Q: What does ML-DFT (r2SCAN) give for HfCrCoB2 (I-4m2, tetragonal)?
A: The ε_2^inter(1.25 eV) is 33.2.

Task: estimate the ML-DFT (r2SCAN) result for Mn2HfAl (Fm-3m, cubic).
Answer: ε_2^inter(1.25 eV) 26.8